Machine-learning estimates, not calculations

Within estimated HSE, interstitial O (O_i) diffusion in zinc-blende GaAs (charge state 0) is found to have a migration barrier of 2.06 eV.
The F–vacancy pair moving on the Si sublattice in fluorite-type NiSi2 was studied in ML-r²SCAN, where its migration barrier equals 1.71 eV.
P migration by the vacancy mechanism in Ge in Fd-3m (diamond-cubic, on Ge's site, paired with a vacancy of Ge, charge +1) was studied in ML-estimated r²SCAN, where its migration barrier equals 1.63 eV.
Interstitial N (N_i) diffusion in fluorite-type CaF2 (charge state 0) was studied in ML-r²SCAN, where its migration barrier equals 0.61 eV.
Within surrogate HSE, S migration by the interstitial mechanism in Sc2O3 in Ia-3 (bixbyite, charge +2) is found to have a migration barrier of 1.67 eV.
W migration by the interstitial mechanism in ZnSe in F-43m (zinc-blende, charge 0) was studied in ML-r²SCAN, where its migration barrier equals 1.14 eV.
Within ML-estimated r²SCAN, the S–vacancy pair moving on the Co sublattice in hcp Co is found to have a migration barrier of 0.81 eV.
Interstitial Ru (Ru_i) diffusion in monoclinic ZrO2 (charge state +3) was studied in surrogate HSE, where its migration barrier equals 3.14 eV.
The Hf–vacancy pair moving on the Al sublattice in wurtzite AlN (charge state -2) was studied in ML-predicted HSE, where its migration barrier equals 2.63 eV.
Within ML-estimated HSE, interstitial vanadium diffusion in rutile TiO2 (charge state +3) is found to have a migration barrier of 1.06 eV.
Se migration by the vacancy mechanism in HfO2 in Pca21 (polar orthorhombic, on O's site, paired with a vacancy of O, charge 0) was studied in surrogate HSE, where its migration barrier equals 3.1 eV.
Interstitial Pd (Pd_i) diffusion in rutile GeO2 (charge state 0) was studied in ML-r²SCAN, where its migration barrier equals 0.37 eV.
Within ML-estimated r²SCAN, W migration by the interstitial mechanism in SnO in P4/nmm (tetragonal, charge +6) is found to have a migration barrier of 1.64 eV.
The Fe–vacancy pair moving on the C sublattice in 4H-SiC (charge state +1) was studied in estimated r²SCAN, where its migration barrier equals 4.88 eV.
Interstitial Ge (Ge_i) diffusion in rhombohedral AlLaO3 (charge state 0) was studied in surrogate r²SCAN, where its migration barrier equals 1.09 eV.
Within ML-predicted HSE, interstitial Ge (Ge_i) diffusion in zircon-type ZrSiO4 (charge state 0) is found to have a migration barrier of 0.42 eV.
Within surrogate HSE, the Cl–vacancy pair moving on the N sublattice in orthorhombic Si2N2O (charge state +3) is found to have a migration barrier of 4.66 eV.
Within surrogate r²SCAN, P migration by the interstitial mechanism in SiO2 in P3221 (α-quartz, charge +3) is found to have a migration barrier of 1.18 eV.
Within ML-r²SCAN, interstitial La (La_i) diffusion in ordered zinc-blende Si0.5Ge0.5 (charge state +3) is found to have a migration barrier of 1.62 eV.
Interstitial Co (Co_i) diffusion in ordered zinc-blende In0.5Ga0.5As (charge state +2) was studied in surrogate r²SCAN, where its migration barrier equals 0.5 eV.
Within ML-estimated r²SCAN, Cu migration by the interstitial mechanism in YF3 in Pnma (orthorhombic, charge +1) is found to have a migration barrier of 1.07 eV.
The Zn–vacancy pair moving on the Pt sublattice in fcc Pt was studied in surrogate r²SCAN, where its migration barrier equals 1.31 eV.
Within ML-estimated r²SCAN, Ta migration by the interstitial mechanism in CdTe in F-43m (zinc-blende, charge +2) is found to have a migration barrier of 1.29 eV.
The Cr–vacancy pair moving on the C sublattice in diamond-cubic C (charge state +1) was studied in ML-HSE, where its migration barrier equals 8.25 eV.